monolayer GeS on 1T-TaSe2 | ML-r2SCAN+rVV10 with HSE06 band edges (remark: this method failed a lab check) | n-SBH: 1.81 eV
TaSe₂/monolayer MoSe₂ contact | ML-r2SCAN+rVV10 with HSE06 band edges (remark: this method failed a lab check) | n-SBH: 1.58 eV
monolayer HfSe2 on Au(110) | ML-r2SCAN+rVV10 with HSE06 band edges (remark: this method failed a lab check) | n-SBH: 0.23 eV
CuZn(110)/monolayer MoSe₂ contact | ML-r2SCAN+rVV10 with HSE06 band edges (remark: this method failed a lab check) | n-SBH: 0.58 eV